amorphous Sn52Ga40Hf8 oxide by ML-r²SCAN+rVV10 (remark: a learned potential made the glass) -> density 6.43 g/cm³
Sn20Ge44Te36 glass (at.%) by ML-r²SCAN+rVV10 (remark: a learned potential made the glass) -> density 5.75 g/cm³
amorphous Co88Sc12 by ML-r²SCAN (remark: a learned potential made the glass) -> density 7.84 g/cm³
amorphous In36C34Ge22Zr8 oxide by ML-r²SCAN+rVV10 (remark: a learned potential made the glass) -> density 4.97 g/cm³